compound; functional; shortest distance across the interface [Å]
R-3m YOF(0001) on R-3c Ga2O3(0001); ML-r2SCAN+rVV10; 1.93
Cu3Au(111) on top of SnO2(100); ML-r2SCAN+rVV10; 1.92
InP(110) on top of Li3Sb(111); ML-r2SCAN+rVV10; 2.36
MnPt(101) on top of VS4(11-1); ML-r2SCAN+rVV10; 2.32
LaMg(110) on top of cubic CdSe(110); ML-r2SCAN+rVV10; 2.70
CuAl2(110) on top of Sb2Te2Se(0001); ML-r2SCAN+rVV10; 2.73
LaPb3(110) on top of MgO(100); ML-r2SCAN+rVV10; 2.72
RuAl(110) on top of Co2Si(100); ML-r2SCAN+rVV10; 2.25
ZnPdF6(0001) on top of Ca(110); ML-r2SCAN+rVV10; 2.04
Co2MnSi(110) on top of Pd3Sn(100); ML-r2SCAN+rVV10; 2.48
LaS(100) on top of cubic BN(110); ML-r2SCAN+rVV10; 2.63
P4/mmm MnGa(001) on P63mc BeO(10-10); ML-r2SCAN+rVV10; 2.12
P63/mmc K3Sb(0001) on Fm-3m LaS(100); ML-r2SCAN+rVV10; 3.09
ZrS3(001) on top of BaB2Se6(001); ML-r2SCAN+rVV10; 3.45
I41md NbP(001) on Pnma Cr3C2(001); ML-r2SCAN+rVV10; 2.33
Fd-3m Pd13Te3(100) on I4/mcm Ba3SiO5(112); ML-r2SCAN+rVV10; 2.12
SrTl(110) on top of CaZn2As2(0001); ML-r2SCAN+rVV10; 2.81
Na(110) on top of MgO(100), coincidence cell 2; ML-r2SCAN+rVV10; 2.60
Im-3m Li(100) on P4/mmm NbIr(110); ML-r2SCAN+rVV10; 2.54
Nb4O5(100) on top of Pb2ZrTiO6(110) [perovskite (100)]; ML-r2SCAN+rVV10; 1.95
Ag(111) on top of BaHI(001); ML-r2SCAN+rVV10; 3.04
YSi(001) on top of NiS(11-20); ML-r2SCAN+rVV10; 2.21
orthorhombic CaSnO3(010) on top of Ba2ZrO4(001); ML-r2SCAN+rVV10; 2.04
P63/mmc Os(10-10) on Pna21 ZnGeN2(010); ML-r2SCAN+rVV10; 1.99